# A fitted model's guesses for real and hypothetical materials

Within ML-r2SCAN meta-GGA, tetragonal La₂Ir₄TiNb₃ (P4̄m2) is found to have a sunlight absorbed by an opaque piece of 44.7 %.
trigonal Zr₅Al₂Zn₄Pd₂Rh₂ (P3m1) was studied in ML-r2SCAN meta-GGA, where its sunlight absorbed by an opaque piece equals 42.5 %.
Sr3Mo2Sn2 (C2/m) was studied in ML-r2SCAN meta-GGA, where its sunlight absorbed by an opaque piece equals 53.5 %.
rhombohedral Ni₃Cu₃Ga₂ (R3̄m) was studied in ML-r2SCAN meta-GGA, where its sunlight absorbed by an opaque piece equals 34.5 %.
Within ML-r2SCAN meta-GGA, Ta5Ti6Al2Zn27 (Cm) is found to have a sunlight absorbed by an opaque piece of 42.9 %.
tetragonal WMo₄Cr (P4/mmm) was studied in ML-r2SCAN meta-GGA, where its sunlight absorbed by an opaque piece equals 35.2 %.
cubic TaSnMgZn (F4̄3m) was studied in ML-r2SCAN meta-GGA, where its sunlight absorbed by an opaque piece equals 46.6 %.
orthorhombic CaIrAg₃ (Cmcm) was studied in ML-r2SCAN meta-GGA, where its sunlight absorbed by an opaque piece equals 39.7 %.
rhombohedral Y₄CuPd₂ (R3̄m) was studied in ML-r2SCAN meta-GGA, where its sunlight absorbed by an opaque piece equals 40.2 %.
Within ML-r2SCAN meta-GGA, orthorhombic MgAlRu₂ (Pmm2) is found to have a sunlight absorbed by an opaque piece of 40.4 %.
Within ML-r2SCAN meta-GGA, tetragonal Y₂Ni₄CuAs₃ (I4̄2m) is found to have a sunlight absorbed by an opaque piece of 46.9 %.
Ti3AgPtAuCu3 (Cmm2) was studied in ML-r2SCAN meta-GGA, where its sunlight absorbed by an opaque piece equals 43.6 %.
Ba2Pd4Ga3W (P-4m2) was studied in ML-r2SCAN meta-GGA, where its sunlight absorbed by an opaque piece equals 39.4 %.
hexagonal La₃Pt₁₁B₄ (P6/mmm) was studied in ML-r2SCAN meta-GGA, where its sunlight absorbed by an opaque piece equals 42.3 %.
Within ML-r2SCAN meta-GGA, Y4AlC2S (P-6m2) is found to have a sunlight absorbed by an opaque piece of 60.2 %.
tetragonal Al₉Si₂Sb (P4/mmm) was studied in ML-r2SCAN meta-GGA, where its sunlight absorbed by an opaque piece equals 13.9 %.